Neural-network predictions (not first-principles results)

At the ML-DFT-r2SCAN level, NbSi15B8P8 in #5 (at 300 K) shows a phonon thermal conductivity of the isotopically pure crystal of 52 W/(m K).

According to ML-r²SCAN+U, CsBaCr4Os2O12 in #5 (at 300 K) has a phonon thermal conductivity of the isotopically pure crystal of 8 W/(m K).

At the ML-DFT-r2SCAN level, AsCuO2 in #156 (at 300 K) shows a phonon thermal conductivity of the isotopically pure crystal of 3.0 W/(m K).

According to ML-r²SCAN+rVV10, EuDyH2SBr in Pbca (at 300 K) has a phonon thermal conductivity of the isotopically pure crystal of 2.7 W/(m K).

According to ML-r²SCAN+rVV10, Sr3YScUP6 in #12 (at 300 K) has a phonon thermal conductivity of the isotopically pure crystal of 8 W/(m K).

According to ML-DFT-r2SCAN, BeSnP2 in I-42d has a directionally averaged lattice thermal conductivity κ_l at 300 K for a monoisotopic composition (Peierls–Boltzmann equation, r2SCAN) of 40 W/(m K).

According to ML-r²SCAN+rVV10, La5Mg2VTe8S4 in #36 (temperature: 300) has a directionally averaged lattice thermal conductivity κ_l at 300 K for a monoisotopic composition (Peierls–Boltzmann equation, r2SCAN) of 1.0 W/(m K).

According to ML-DFT-r2SCAN, ordered NaMg0.5Zn0.5P in #187 (at 300 K) has a phonon thermal conductivity of the isotopically pure crystal of 2.9 W/(m K).